ML-r²SCANh gives C₁₃H₁₄O₅ in P2₁ a static dielectric constant of 3.72. ML-r²SCAN gives 12H AlON polytypoid (Al₆N₄O₃) in P6₃/mmc a static dielectric constant of 9.3.